Source of all values: a machine-learned model estimating the named method's output, not calculations or measurements. Some random noise has been added.

Method: ML-predicted DFT-HSE06; property: pair binding energy; structure: an added vanadium atom on top of the layer directly beside a single Pd atom replacing Te in single-layer MoTe2 (remark: all defects neutral); value: 0.85 eV.
When W on SiGe (001) with a single Ru interstitial at the interface (remark: an idealized interface) is treated with ML-predicted DFT-r2SCAN, the segregation energy (energy change on moving the dopant from inside the semiconductor to its most stable interface site) is about -2.59 eV.
Evaluating the segregation energy (dopant energy at the best interface site minus that inside the semiconductor) for the Hf_i defect at the interface between Rh2Ge and Si (001) (remark: an idealized interface) with ML-predicted DFT-r2SCAN gives -2.99 eV.
The E_bind (isolated defects minus complex) for neutral defects obtained with ML-predicted DFT-HSE06 for a boron–tantalum defect pair (B_{i}–Ta_{i}) in zinc-blende GeSi (ordered alloy) is 2.07 eV.
Checked the ML-predicted DFT-r2SCAN best-site segregation energy for one Ag atom in an interstitial position in the interfacial region of ZrGa (relaxed from COD 1522708)/Si (110) (remark: an idealized interface) and got -1.8 eV.
If you need the E_bind (neutral pair from neutral constituents, isolated defects minus complex) for the vacancy–Ta complex (V_N–Ta_i) in β-silicon nitride, ML-predicted DFT-HSE06 gives about 3.24 eV.
Going by ML-predicted DFT-r2SCAN, the solute segregation energy (energy with the dopant at its preferred interface site less that with it in the semiconductor) for substitutional Sb on the Si site at the junction of PtGe and Si (001) (remark: an idealized interface) should be -0.6 eV.
This section concerns a cluster of two In and one S substituted next to a vacancy in Si-I, whose total binding energy (fully separated minus clustered, neutral charge states throughout) in ML-predicted DFT-HSE06 is 6.03 eV.
The ML-predicted DFT-HSE06 functional places the neutral-state binding energy for the Li adatom and an adsorbed Nb atom side by side in single-layer MoS2 at about 1.8 eV.
